Surrogate-model predictions

{"compound": "OsSi(100) on a cubic GeTe(100) substrate", "method": "ML-estimated r2SCAN+rVV10", "work of separation [J/m²]": 2.23}
{"compound": "C2/m As2Te3(100) on I41/amd Mg2NF(100)", "method": "ML-estimated r2SCAN+rVV10", "work of separation [J/m²]": 0.42}
{"compound": "Pt(111) on Hf-ended SrHfO3(010) (orthorhombic perovskite structure)", "method": "ML-estimated r2SCAN+rVV10", "remark": "this method failed a lab check: a work of adhesion's change between two substrates", "work of separation [J/m²]": 1.53}
{"compound": "WB(001) on a Rb2S5(001) substrate", "method": "ML-estimated r2SCAN+rVV10", "remark": "this method failed a lab check: work of separation", "work of separation [J/m²]": 1.4}
{"compound": "ZrW2(110) on a MgBe2N2(0001) substrate", "method": "ML-estimated r2SCAN+rVV10", "remark": "this method failed a lab check: work of separation", "work of separation [J/m²]": 1.95}
{"compound": "Y(0001) on a KCl(001) substrate", "method": "ML-estimated r2SCAN+rVV10", "remark": "this method failed a lab check: a work of adhesion's change between two substrates", "work of separation [J/m²]": 0.45}
{"compound": "P4/mmm FeNi(101) on F-43m BAs(111)B", "method": "ML-estimated r2SCAN+rVV10", "remark": "this method failed a lab check: work of separation", "work of separation [J/m²]": 2.85}
{"compound": "cubic C(100) on a SrSi6N8(010) substrate", "method": "ML-estimated r2SCAN+rVV10", "work of separation [J/m²]": 3.78}
{"compound": "Cr3C2(001) on a Pd20Te7(11-20) substrate", "method": "ML-estimated r2SCAN+rVV10", "work of separation [J/m²]": 3.25}
{"compound": "ScSi(010) on a Rh(100) substrate", "method": "ML-estimated r2SCAN+rVV10", "work of separation [J/m²]": 4.74}
{"compound": "Be(0001) on a CaMoO4(001) substrate", "method": "ML-estimated r2SCAN+rVV10", "remark": "this method failed a lab check: a work of adhesion's change between two substrates", "work of separation [J/m²]": 0.51}
{"compound": "WC(10-11) on a CoF2(100) substrate", "method": "ML-estimated r2SCAN+rVV10", "remark": "this method failed a lab check: work of separation", "work of separation [J/m²]": 1.96}
{"compound": "TiC(100) on a Pd13Te3(100) substrate", "method": "ML-estimated r2SCAN+rVV10", "work of separation [J/m²]": 2.12}
{"compound": "Fm-3m ScS(100) on F-43m GaAs(100)", "method": "ML-estimated r2SCAN+rVV10", "remark": "this method failed a lab check: work of separation", "work of separation [J/m²]": 0.84}
{"compound": "SrPd2(100) on a LaCu2(10-11) substrate", "method": "ML-estimated r2SCAN+rVV10", "work of separation [J/m²]": 2.34}
{"compound": "Fm-3m Cu(111) on R-3c AlF3(01-12)", "method": "ML-estimated r2SCAN+rVV10", "remark": "this method failed a lab check: work of separation", "work of separation [J/m²]": 0.36}